Surrogate-model predictions

crystal; system; method; binding energy (positive if they attract) (between neutral defects) [eV]
monoclinic HfO2; Sc-K pair (Sc_Hf–K_i); ML-estimated HSE06; 5.56